Estimated by a model fitted to DFT

Formula & Symmetry & Case & Theory & Remark & Result \\
\hline
4H-CSi & P63mc & missing carbon atom paired with gallium incorporated on the carbon sublattice & ML-estimated HSE06 & shallow levels aren't counted & charge-state transition level (-/2-) referenced to the VBM 3.09 eV \\
hexagonal GaN & - & missing nitrogen atom paired with lanthanum incorporated on the gallium sublattice & ML-HSE06 & shallow levels aren't counted & charge-state transition level (3+/2+) referenced to the VBM 0.63 eV \\
cubic Y2O3 & Ia-3 & C on O's site next to interstitial K & ML-predicted HSE06 & shallow levels aren't counted & charge-state transition level (2+/+) referenced to the VBM 2.78 eV \\
zinc-blende ZnS & F-43m & Na on Zn's site next to Si on S's site & estimated HSE06 & shallow levels aren't counted & charge-state transition level (2-/3-) referenced to the VBM 2.95 eV \\